Estimates, from a fitted model

Columns: ML-estimated band-gap energy [electronvolts]; ML-estimated volume per atom [Å³/atom]
Cr$_{2}$La$_{2}$O$_{9}$: 2.49 14.06
ScTl$_{0.95}$Ba$_{0.05}$S$_{2}$: 1.55 23.1
orthorhombic HgLiO$_{9}$P$_{3}$ (No. 19): 4.78 12.36
Zn2P3HO7: 5.75 12.89
Tb$_{0.66}$Sm$_{0.34}$VO$_{4}$: 3.49 13.79
Ba$_{4}$Br$_{2}$Ge$_{3}$Se$_{9}$: 2.04 31.2
CsCuPtTe$_{3}$: 0.59 31.1
Cd0.7Zn0.3Te: 1.70 31.7
Sn$_{0.97}$Ge$_{0.03}$Si$_{3}$Te$_{4}$: 0.89 28.6
Ba3LiB12HO22: 5.97 11.12
In$_{2}$NaS$_{6}$Sm: 1.84 22.3
Ba$_{3}$In$_{2}$MnO$_{8}$: 2.11 14.81
ordered Br$_{0.5}$I$_{0.5}$OYb: 2.87 21.6
KSc0.95V0.05Se2O6: 4.23 15.83
MoO$_{7}$SZn$_{2}$: 4.35 13.81
Li0.85Na0.15RuF6: 2.44 12.87